Q: What does ML-DFT-HSE06 give for Na₃Sr₃NbO₇ [R3]?
A: The predicted Eg is 5.03 eV.

Q: What does ML-DFT-HSE06 give for the (101̄4) MgHfO₃ surface [R3̄] (from the bulk band edges)?
A: The IP is 8.50 eV.

Q: What does ML-r2SCAN+rVV10 give for stannite Ag₂CdSnS₄?
A: The electron effective mass m* is 0.137 m₀.

Task: estimate the ML-DFT-r2SCAN result for Hf₃Zr₄W₂O₁₈ [Cm].
Answer: formation energy per atom -3.31 eV per atom

Task: estimate the ML model of a learned potential result for amorphous Ga75Mg23Ti2 oxynitride with 30% N.
Answer: ρ_mass 4.07 g/cc

Q: What does an ML model of a dielectric-dependent hybrid with spin–orbit coupling give for NaNb0.25Sb0.75O3/KTaO3 on PbTiO3(001) (remark: this method failed a lab check)?
A: The CBM of KTaO₃ relative to NaNb₀.₂₅Sb₀.₇₅O₃ is 0.08 eV.

Q: What does ML-DFT-r2SCAN give for LaRhIn₄Si₂ [P4/mmm]?
A: The intrinsic resistivity at 300 K is 33.0 uOhm cm.

Task: estimate the ML-r2SCAN+rVV10 result for a-Al₂O₃-ZrO₂-Y₂O₃ (molar ratio 46.9:43.8:9.4) (remark: a learned potential made the glass).
Answer: mass density ρm 4.20 g/cc